Surrogate-model predictions

compound; symmetry; system; theory; remark; result
monoclinic HfO2; P2_1/c; Y substituting for Hf paired with a Cr interstitial defect; surrogate hybrid DFT (HSE06); shallow levels aren't counted; transition level above valence band (-2/-3) 5.67 eV
diamond cubic Si; Fd-3m; Pd substitutional paired with a Sb substitutional; surrogate hybrid DFT (HSE06); shallow levels aren't counted; transition level above valence band (+1/0) 0.52 eV